Surrogate-model predictions

ML-HSE06 predicts that interstitially diffusing W in charge state +2 in cuprite Cu2O has a migration enthalpy of 1.12 eV.
estimated HSE06 gives mobile interstitial Cr carrying total charge +2 in SiGe in F-43m (ordered zinc-blende) a migration barrier of 0.8 eV.
ML-predicted HSE06 gives the -1 state of Re_Hf + V_Hf complex in HfO2 (polar orthorhombic) a kinetic barrier to long-range diffusion of 3.05 eV.
ML-predicted r2SCAN gives the +1 state of Ru on interstitial sites in SiC in F-43m (3C) an activation energy for migration of 2.08 eV.
ML-estimated r2SCAN predicts that B(i)^+1 in LaAlO3 (rhombohedral) has a migration barrier of 1.51 eV.
surrogate r2SCAN predicts that W substituting Si and migrating via a Si vacancy in CoSi2 in Fm-3m (fluorite-type) has a migration barrier of 2.25 eV.
estimated HSE06 predicts that the 0 state of the Ni_C-V_C pair in C in Fd-3m (diamond-cubic) has a diffusion barrier of 7.4 eV.
ML-r2SCAN gives Au(i)^+1 in ZnTe in F-43m (zinc-blende) a migration energy of 0.37 eV.
surrogate r²SCAN gives interstitial vanadium diffusion in silicon nitride in P63/m, hexagonal (β-phase, +1 charge state) a migration barrier of 0.61 eV.
surrogate r2SCAN gives the interstitial Y atom in the +3 charge state in GaN (wurtzite) a rate-limiting migration barrier of 1.61 eV.
ML-predicted r2SCAN predicts that substitutional Se on the Cu sublattice diffusing with a Cu vacancy in fcc Cu has a migration barrier of 0.82 eV.
surrogate r2SCAN predicts that Zr on Zn moving with a neighbouring V_Zn with charge 0 in ZnO in P63mc (wurtzite) has a migration enthalpy of 1.44 eV.
ML-estimated r2SCAN predicts that gallium migration by the vacancy mechanism in TaC in Fm-3m (rock-salt, on Ta's site, paired with a vacancy of Ta) has an energy barrier for diffusion (excluding formation) of 4.76 eV.
ML-predicted r2SCAN predicts that the Mg_Si–V_Si complex with charge +2 in silicon has a kinetic barrier to long-range diffusion of 1.68 eV.
ML-HSE06 predicts that Hf(i) [+1] in Ge (diamond-cubic) has a migration energy of 1.91 eV.
surrogate r2SCAN gives Co migration by the interstitial mechanism in GaAs in F-43m (zinc-blende, charge 0) a migration barrier of 0.34 eV.